Surrogate-model predictions

ML-hybrid DFT (HSE06) predicts that a pair made of a vanadium interstitial defect and a carbon-for-oxygen substitution in monoclinic HfO2 (P21/c, no. 14) (remark: shallow levels aren't counted) has a trap level Et − Ev (-/2-) of 5 eV.

ML-predicted hybrid DFT (HSE06) predicts that the (Ga_i–Hf_Ga) defect complex in GaN (remark: shallow levels aren't counted) has a trap level Et − Ev (4+/2+) of 1.52 eV.

ML-DFT (r2SCAN) predicts that interstitial sulfur (S_i) diffusion in corundum Al2O3 (R-3c, no. 167) (neutral) has a migration barrier of 1.47 eV.

ML-hybrid DFT (HSE06) predicts that the (Y_Zr–Ni_Zr) defect complex in monoclinic ZrO2 has an Eb for Ni_Zr^{-} + Y_Zr^{-} ⇌ (Ni_Zr–Y_Zr)^{2-} (> 0 is attractive) of 0.04 eV.

estimated hybrid DFT (HSE06) gives the (Re_Al–P_Al) defect complex in AlN an Eb for EF = Ev + Eg/2 (> 0 is attractive) of -0.16 eV.

ML-estimated hybrid DFT (HSE06) gives Cu on Ga's site next to Sc on Ga's site in β-Ga2O3 (C2/m) an Eb for Cu_Ga^{-} + Sc_Ga^{0} ⇌ (Cu_Ga–Sc_Ga)^{-} (> 0 is attractive) of 0.09 eV.

ML-estimated hybrid DFT (HSE06) predicts that Be on Zr's site next to Cd on Hf's site in HfZrO4 (Pc) (an ordered alloy) (remark: shallow levels aren't counted) has a trap level Et − Ev (2-/4-) of 1.88 eV.

ML-estimated hybrid DFT (HSE06) predicts that the (F_Si–As_Si) defect complex in Si (remark: shallow levels aren't counted) has a trap level Et − Ev (+/0) of 0.46 eV.

ML-predicted hybrid DFT (HSE06) predicts that the (Zr_Sc–Ta_Sc) defect complex in cubic Sc2O3 (Ia-3, no. 206) has an Eb for neutral defects (> 0 is attractive) of 0.45 eV.

ML-estimated hybrid DFT (HSE06) predicts that Pt on C's site next to a vacancy of Si in 4H-SiC (P63mc) (remark: shallow levels aren't counted) has a trap level Et − Ev (-/2-) of 2.39 eV.

ML-estimated DFT (r2SCAN) predicts that interstitial calcium (Ca_i) diffusion in zircon-type ZrSiO4 (I41/amd, no. 141) (+2 charge state) has a migration barrier of 0.25 eV.

ML-hybrid DFT (HSE06) predicts that Zn on Cu's site next to interstitial C in Cu2O (Pn-3m) has an Eb for neutral defects (> 0 is attractive) of 1.48 eV.